{"compound": "YRuGe", "space_group": "P4/nmm", "method": "ML-r²SCAN", "permittivity at 633 nm (ε1)": 5.1}
{"compound": "EuZnSb2", "space_group": "P4/nmm", "method": "ML-r²SCAN", "permittivity at 633 nm (ε1)": 9.2}
{"compound": "Mg2Ir2Ga", "space_group": "C2/c", "method": "ML-r²SCAN", "permittivity at 633 nm (ε1)": 3.6}
{"compound": "VFe₂Ir", "space_group": "I4̄m2", "method": "ML-r²SCAN", "permittivity at 633 nm (ε1)": 5.4}
{"compound": "Cu₃HfIn₄", "space_group": "I4/mmm", "method": "ML-r²SCAN", "permittivity at 633 nm (ε1)": -3.7}
{"compound": "LaMg₅Pd", "space_group": "Cmcm", "method": "ML-r²SCAN", "permittivity at 633 nm (ε1)": -14.9}
{"compound": "ordered Hf₄.₅Ti₀.₅Mo", "space_group": "Fdd2", "method": "ML-r²SCAN", "permittivity at 633 nm (ε1)": -0.8}
{"compound": "La₂S₃Zn", "space_group": "Fmmm", "method": "ML-r²SCAN", "permittivity at 633 nm (ε1)": 1.1}